# Predictions of a model fitted to DFT (not calculations)

ML-r²SCAN predicts that amorphous Y81Hf19 oxide (remark: a learned potential made the glass) has a static relative permittivity of 19.
ML-r²SCAN predicts that amorphous In51Hf27Si12Al10 oxynitride with 34% N (remark: a learned potential made the glass) has a static relative permittivity of 18.
ML-r²SCAN gives amorphous Ge76Si24 oxide (remark: a learned potential made the glass) a static relative permittivity of 5.1.
ML-r²SCAN predicts that amorphous 43.4Ta₂O₅–35.7GeO₂–11.6Nb₂O₅–9.3TiO₂ (mol%) (remark: a learned potential made the glass) has a static relative permittivity of 16.